Machine-learning estimates, not calculations

Formula	Space group	System	Functional	Remark	Result
h-BN	P63/mmc	vacancy of N next to interstitial Li	surrogate HSE06 hybrid DFT	shallow levels aren't counted	(1-/2-) level relative to the valence band maximum 5.41 eV
C	Fd-3m	Al on C's site next to Bi on C's site	ML-HSE06 hybrid DFT	shallow levels aren't counted	(1+/0) level relative to the valence band maximum 1.65 eV
HfZrO₄	No. 7	pair made of an Al dopant on a Hf site and a Hf monovacancy, long-range-ordered alloy	surrogate HSE06 hybrid DFT	shallow levels aren't counted	(1-/3-) level relative to the valence band maximum 1.88 eV
Si2N2O	Cmc21	N on O's site next to Re on Si's site	ML-HSE06 hybrid DFT	shallow levels aren't counted	(1-/2-) level relative to the valence band maximum 5.62 eV